film of cubic Li2S (110) on kesterite Cu2ZnSnS4 (001), lattice match 2 by ML-r2SCAN+rVV10 (remark: this method failed a lab check) -> separation work 0.82 J/m^2
film of rhombohedral YOF (01-12) on cubic Cu3NbSe4 (110) by ML-r2SCAN+rVV10 (remark: this method failed a lab check) -> separation work 0.61 J/m^2
film of α-BiTaO4 (100) on c-BN (100) by ML-r2SCAN+rVV10 (remark: this method failed a lab check) -> separation work 2.98 J/m^2
P-6m2 TaN(11-20) on Fd-3m LaPt2(110) by ML-r2SCAN+rVV10 (remark: this method failed a lab check) -> separation work 3.49 J/m^2
film of cubic Ar (110) on cubic SrTiO3 (100) by ML-r2SCAN+rVV10 (remark: this method failed a lab check) -> separation work 0.18 J/m^2
film of hexagonal Zn (0001) on hexagonal Li3P (0001) by ML-r2SCAN+rVV10 (remark: this method failed a lab check) -> separation work 0.78 J/m^2
Cmcm LaRh(111) on P63/mmc TiSe(10-10) by ML-r2SCAN+rVV10 (remark: this method failed a lab check) -> separation work 1.68 J/m^2
film of monoclinic HgCdO2 (010) on palmierite-type Ba3P2O8 (0001) by ML-r2SCAN+rVV10 (remark: this method failed a lab check) -> separation work 0.58 J/m^2
film of bcc Li (110) on cubic CdTe (111)B by ML-r2SCAN+rVV10 (remark: this method failed a lab check) -> separation work 1.55 J/m^2
I-42m Zr3GeO8(101) on P63/mmc PtSn(10-10) by ML-r2SCAN+rVV10 (remark: this method failed a lab check) -> separation work 1.20 J/m^2
film of tetragonal Ti2N (210) on trigonal Ta2C (0001), lattice match 2 by ML-r2SCAN+rVV10 (remark: this method failed a lab check) -> separation work 4.32 J/m^2
film of orthorhombic NiSi (111) on perovskite YScO3 (001) by ML-r2SCAN+rVV10 (remark: this method failed a lab check) -> separation work 2.02 J/m^2
P-4m2 Si3Ge(110) [diamond structure (100)] on R-3m RbNdS2(0001) by ML-r2SCAN+rVV10 (remark: this method failed a lab check) -> separation work 0.29 J/m^2
film of orthorhombic Mo2C (010) on trigonal Sb2Te (0001) by ML-r2SCAN+rVV10 (remark: this method failed a lab check) -> separation work 2.14 J/m^2
P63/mmc Ho(10-10) on P-43m Cu3NbS4(110), fit 2 by ML-r2SCAN+rVV10 (remark: this method failed a lab check) -> separation work 2.52 J/m^2
film of zinc-blende AlSb (110) on tetragonal ZnF2 (110) by ML-r2SCAN+rVV10 (remark: this method failed a lab check) -> separation work 0.90 J/m^2
film of hexagonal ZrNi3 (0001) on rhombohedral CuGaO2 (01-12) by ML-r2SCAN+rVV10 (remark: this method failed a lab check) -> separation work 2.12 J/m^2
film of cubic BAs (111)B on orthorhombic BiF3 (010) by ML-r2SCAN+rVV10 (remark: this method failed a lab check) -> separation work 0.95 J/m^2
film of α-Pt2Si (101) on orthorhombic LaYO3 (100) by ML-r2SCAN+rVV10 (remark: this method failed a lab check) -> separation work 1.39 J/m^2
film of cubic BeS (110) on fcc Cu (100) by ML-r2SCAN+rVV10 (remark: this method failed a lab check) -> separation work 1.13 J/m^2
film of trigonal MgO2H2 (0001) on cubic YIr2 (111) by ML-r2SCAN+rVV10 (remark: this method failed a lab check) -> separation work 1.61 J/m^2
film of orthorhombic AuSn4 (001) on tetragonal Mo2C (001) by ML-r2SCAN+rVV10 (remark: this method failed a lab check) -> separation work 2.35 J/m^2
I4/mmm SnF4(001) on I-42d CuGaS2(110) by ML-r2SCAN+rVV10 (remark: this method failed a lab check) -> separation work 0.31 J/m^2
film of tetragonal Mo5Si3 (110) on trigonal BaSb2O6 (11-20) by ML-r2SCAN+rVV10 (remark: this method failed a lab check) -> separation work 2.91 J/m^2